A fitted model's guesses:

1. Ti$_5$VPd$_4$ (P4/mmm, tetragonal): ML-DFT-r2SCAN predicted band gap 0.00 eV
2. Hf$_{24}$H$_{32}$N$_6$O$_2$S$_4$ (P$\bar{1}$, triclinic): ML-r²SCAN+rVV10 predicted band gap 0.00 eV
3. CaZn$_3$Cu$_6$Ir$_2$Ru$_3$ (P2$_1$/c, monoclinic): ML-DFT-r2SCAN predicted band gap 0.00 eV
4. Rb$_2$MnGeCl$_6$ (P4/mmm, tetragonal): ML-r²SCAN+U+rVV10 predicted band gap 1.97 eV